# A fitted model's guesses (not calculations)

## CdPbCl₄ [#12]
ML-r2SCAN+rVV10 results
estimated band-gap energy: 3.70 eV